ordered Cs$_{0.5}$Li$_{0.5}$NH$_2$SO$_3$ (P$\bar{1}$) was studied in ML-r2SCAN, where its ⟨ħω_LO⟩ equals 33.6 meV.
lanthanum(III) oxide (Ia$\bar{3}$) was studied in ML-r2SCAN, where its ⟨ħω_LO⟩ equals 64.5 meV.
Within ML-r2SCAN+rVV10 and r2SCAN, Ba2In2Se5 (Pbca) is found to have a ⟨ħω_LO⟩ of 19.8 meV.
C16H17ClO4 (P-1) was studied in ML-r2SCAN, where its ⟨ħω_LO⟩ equals 43.4 meV.
Within ML-r2SCAN+rVV10 and r2SCAN, H$_3$KN$_8$O$_2$Ti$_2$ (P$\bar{1}$) is found to have a ⟨ħω_LO⟩ of 59.7 meV.
SrCaTe2 (R-3m) was studied in ML-r2SCAN+rVV10 and r2SCAN, where its ⟨ħω_LO⟩ equals 24.2 meV.
AlInS$_2$Se$_2$Zn (P1) was studied in ML-r2SCAN, where its ⟨ħω_LO⟩ equals 33.6 meV.
Within ML-r2SCAN, ordered Ge$_{0.5}$Sn$_{0.5}$F$_3$ (R$\bar{3}$) is found to have a ⟨ħω_LO⟩ of 36.0 meV.
Within ML-r2SCAN, DyLaO$_8$V$_2$ (Cmc2$_1$) is found to have a ⟨ħω_LO⟩ of 56.8 meV.
Within ML-r2SCAN, GaBAs2O8 (C2/m) is found to have a ⟨ħω_LO⟩ of 73.4 meV.
GeNa$_2$S$_3$ (Cmc2$_1$) was studied in ML-r2SCAN, where its ⟨ħω_LO⟩ equals 32.8 meV.